Estimates for ideal, clean interfaces

Calculations on the orthorhombic V2B3(010)/tetragonal ZnGeP2(100) interface with surrogate r²SCAN+rVV10 (remark: this method failed a lab check: work of separation) yield a work of separation of 2.82 J/m².

Calculations on Fm-3m YSe(100) on P4/mmm TiAl(110) with surrogate r²SCAN+rVV10 yield a work of separation of 2.02 J/m².

With surrogate r²SCAN+rVV10, we obtain for the cubic SrPd2(110)/cubic TaC(100) interface a work of separation of 2.21 J/m².

With surrogate r²SCAN+rVV10, we obtain for the full-Heusler Co2FeAl(110)/tetragonal MnAl(001) interface a work of separation of 4.12 J/m².

With surrogate r²SCAN+rVV10, we obtain for Pnma ZrGe(110) on Pca21 CoAsS(010) (remark: this method failed a lab check: work of separation) a work of separation of 1.9 J/m².

With surrogate r²SCAN+rVV10, we obtain for the face-centered cubic Au(100)/orthorhombic Cu3Sn(001) interface a work of separation of 2.15 J/m².

With surrogate r²SCAN+rVV10, we obtain for the cubic Ba3SnO(110)/α-Ta(110) interface a work of separation of 1.4 J/m².

Calculations on the hexagonal Ru(0001)/hexagonal close-packed Os(10-10) interface with surrogate r²SCAN+rVV10 yield a work of separation of 5.65 J/m².